These calculated values have been blurred a little, so none is exact

{"formula": "zircon-type HfSiO4", "case": "Pd_i migration, charge state +2", "xc": "approximate r2SCAN", "ΔEm ([0 0 1] direction) [eV]": 0.84}
{"formula": "SiC", "sg": "P63mc", "case": "Ca migration by the interstitial mechanism, 4H, charge +2", "xc": "approximate HSE06", "migration barrier in the (0 0 1) plane [eV]": 3.07}